Rough figures, taken from calculations and perturbed at random.

[approximate r²SCAN (VASP, unrelaxed, k points: 2)] The E_seg (bulk → site) for B for Si in plane 3 (site 2, with 2 Ge and 2 Si as neighbours) at a contact of amorphous Ti0.62(Si,Ge)0.38 on Si0.5Ge0.5, sample 1 is -0.11 eV.
In the approximate r2SCAN description of diffusion of gallium-site silicon via gallium vacancies in zinc-blende gallium(III) antimonide (F-43m, 2- charge state), the energy of the highest-lying transition state in which the impurity atom moves is 2.11 eV.
Density functional theory with approximate r²SCAN+rVV10 puts the work of separation for TiO2-ended SrTiO3(001) with a Pb(001) overlayer (remark: this method failed a lab check: a work of adhesion's change between two substrates) at 0.08 J/m2.
The approximate r2SCAN ΔG_seg (bulk → GB) for Cl-doped Ru at 400 K is about -1.6 eV.
In approximate r²SCAN+rVV10 with HSE06 band edges, the VBO (bottom layer relative to the top layer) associated with a bilayer with MoTe2 on top of BiTeI (remark: unreliable, as it has next to no gap; this method failed a lab check: barrier for holes) is -1.14 eV.
For the binding energy (energy released on pairing) for neutral defects of Be on B's site next to a vacancy of B in BN (F-43m) (remark: Be_B–v_B can rearrange into a lower defect), approximate HSE06 yields 0.6 eV.
For Sn_Si at the a-Ti0.50Si0.50/Si contact (plane 4, site 1, 4 Si neighbours, sample 14), we find the approximate r²SCAN (Ansatz, on VASP's structure) change in electron Schottky barrier height to be about -0.05 eV.
Turning to the carbon–titanium complex (C_O–Ti_Zr) in baddeleyite (zirconium oxide), the approximate r2SCAN E_rel (lowest found at r = 4.52 Å, q = -2, zero at the nearest pair) amounts to about 0.16 eV.
